Neural-network predictions for known or invented materials (not simulated directly).

When monoclinic Sr6Ga3Zn (space group No. 11) is calculated with ML-r2SCAN, the min. plasma freq. is 0.92 eV.
We ran ML-r2SCAN + SOC on CsSr2LiMg2H10 (space group P4) and found that its spin splitting of the valence band is 0.02 meV.
When CuAs2O6 (space group C2/c) is calculated with ML-r2SCAN shifted to the HSE06 gap, the refractive index along the c axis at 589 nm is 1.79.
When triclinic Li2Mg2Tl2Ni3Ag2F20 (space group No. 2) is calculated with ML-r2SCAN+U, the relative change in magnetic moment per unit volumetric strain, (dM/M)/(dV/V) is 0.00.
We ran ML-r2SCAN+U on monoclinic Li2YCl4 (space group No. 12) and found that its average phonon frequency ⟨ω⟩ is 182 1/cm.
When Sr3Al3Ga2 (space group Cmcm) is calculated with ML-r2SCAN, the incompressibility K is 41 GPa.
We ran ML-r2SCAN on trigonal Ce2N2Se (space group No. 164) (for T = 300 K) and found that its phonon thermal diffusivity D_ph is 6.8 mm²/s.
We ran ML-r2SCAN on La5Hf5Co8MoRu (space group P4/mmm) and found that its Debye temperature is 257 K.
When monoclinic Cs2Cd3Cl8 (space group No. 12) is calculated with ML-r2SCAN+rVV10 shifted to the HSE06 gap, the estimated absorption edge offset above E_g is 0.290 eV.
We ran ML-r2SCAN + SOC on DyV3ZnSi2O14 (space group C2221) and found that its spin-splitting energy ΔE (CB) is 0.0 meV.
When V2Ru3Na (space group Cmmm) is calculated with ML-r2SCAN, the Curie–Weiss temperature is 115 K.
We ran ML-r2SCAN on monoclinic KFC3O2 (space group No. 14) and found that its vibrational Helmholtz free energy at 100 K is 104.2 meV/atom.